Compound; Space group; System; Functional; Remark; Formation energy in the +2 charge state with the Fermi level at the valence band maximum [eV]
Sr3CaS4; No. 65; S_i defect, under the most favorable growth conditions for the defect; ML-r2SCAN with HSE06 band edges; further charges may be stable; 1.12
Al4Ga3As7; No. 143; As_i defect, under the most favorable growth conditions for the defect; ML-r2SCAN with HSE06 band edges; further charges may be stable; 2.72
Zn5O4S; No. 160; Nb_Zn defect, under the most favorable growth conditions for the defect; ML-r2SCAN with HSE06 band edges; further charges may be stable; -0.86
CsTmS2; No. 166; Ge_S defect, under the most favorable growth conditions for the defect; ML-r2SCAN+rVV10 with HSE06 band edges; further charges may be stable; -0.15
CH8GaN; C2/c; Co on Ga's site, in the growth that favours it most; ML-r2SCAN with HSE06 band edges; further charges may be stable; -0.50
silver indium sulfide (AgInS2); No. 167; Vac_S defect, under the most favorable growth conditions for the defect; ML-r2SCAN+rVV10 with HSE06 band edges; further charges may be stable; -0.08
Zn2Se3O8; C2/c; Ni on Zn's site, in the growth that favours it most; ML-r2SCAN with HSE06 band edges; further charges may be stable; -1.30
Cd2MgSe3; No. 44; Vac_Cd defect, under the most favorable growth conditions for the defect; ML-r2SCAN+rVV10 with HSE06 band edges; further charges may be stable; 1.55
BaSr2F6; No. 139; S_F defect, under the most favorable growth conditions for the defect; ML-r2SCAN with HSE06 band edges; further charges may be stable; -2.92
Sc2Mo4O15; No. 14; Ta_Mo defect, under the most favorable growth conditions for the defect; ML-r2SCAN with HSE06 band edges; further charges may be stable; 0.60
HgCdS2; Pna21; Zn on S's site, in the growth that favours it most; ML-r2SCAN+rVV10 with HSE06 band edges; further charges may be stable; 0.09
SiC; P63mc; Sc on Si's site, in the growth that favours it most; ML-r2SCAN with HSE06 band edges; further charges may be stable; 3.15
Ba2SnAs2; No. 14; As_i defect, under the most favorable growth conditions for the defect; ML-r2SCAN+rVV10 with HSE06 band edges; further charges may be stable; 1.33
GaAl3As4; P-43m; Y on Ga's site, in the growth that favours it most; ML-r2SCAN with HSE06 band edges; further charges may be stable; 3.02
MgZnSe2; No. 156; Mg_Zn defect, under the most favorable growth conditions for the defect; ML-r2SCAN+rVV10 with HSE06 band edges; further charges may be stable; 0.94
La3AlO6; No. 36; O_i defect, under the most favorable growth conditions for the defect; ML-r2SCAN with HSE06 band edges; further charges may be stable; 0.62
Ga2NP; No. 160; P_Ga defect, under the most favorable growth conditions for the defect; ML-r2SCAN+rVV10 with HSE06 band edges; further charges may be stable; 0.66
MgZn3Te4; No. 215; Vac_Te defect, under the most favorable growth conditions for the defect; ML-r2SCAN with HSE06 band edges; further charges may be stable; 0.47
YPO4; P6422; N on O's site, in the growth that favours it most; ML-r2SCAN with HSE06 band edges; further charges may be stable; 0.32
samarium orthoantimonate (SmSbO4); No. 13; Sm_i defect, under the most favorable growth conditions for the defect; ML-r2SCAN with HSE06 band edges; further charges may be stable; -0.18
Ca3Ga2P4; No. 15; Vac_Ca defect, under the most favorable growth conditions for the defect; ML-r2SCAN with HSE06 band edges; further charges may be stable; 2.32
Ba2Ag2AsP; No. 187; Ba_Ag defect, under the most favorable growth conditions for the defect; ML-r2SCAN with HSE06 band edges; further charges may be stable; 2.11
Mg2ZnS3; Cmc21; interstitial S, in the growth that favours it most; ML-r2SCAN with HSE06 band edges; further charges may be stable; 0.49
CsLaTe2; No. 166; Si_Te defect, under the most favorable growth conditions for the defect; ML-r2SCAN+rVV10 with HSE06 band edges; further charges may be stable; 0.92
Ca2ScGaO5; No. 46; Ga_Sc defect, under the most favorable growth conditions for the defect; ML-r2SCAN with HSE06 band edges; further charges may be stable; 0.01
Ca3Si8P14; P21/c; N on P's site, in the growth that favours it most; ML-r2SCAN with HSE06 band edges; further charges may be stable; 2.39
InAl2As3; No. 44; Fe_As defect, under the most favorable growth conditions for the defect; ML-r2SCAN with HSE06 band edges; further charges may be stable; 2.43
Sc2ZnS4; No. 62; Zn_Sc defect, under the most favorable growth conditions for the defect; ML-r2SCAN with HSE06 band edges; further charges may be stable; 1.23
CaSiMoO6; P312; Si on Ca's site, in the growth that favours it most; ML-r2SCAN with HSE06 band edges; further charges may be stable; -2.69
HgMg3Te4; No. 121; Te_Mg defect, under the most favorable growth conditions for the defect; ML-r2SCAN+rVV10 with HSE06 band edges; further charges may be stable; 0.34
HgCdZn2Te4; No. 121; Zn_Hg defect, under the most favorable growth conditions for the defect; ML-r2SCAN+rVV10 with HSE06 band edges; further charges may be stable; 1.10
Y2Si2O7; P21/m; V on Y's site, in the growth that favours it most; ML-r2SCAN with HSE06 band edges; further charges may be stable; -2.44